A fitted model's guesses (not calculations):

Compound  Space group  Functional  Enthalpy of formation [eV/atom]
CaYB21Se30  No. 6  ML-vdW-DF3-opt2  -0.27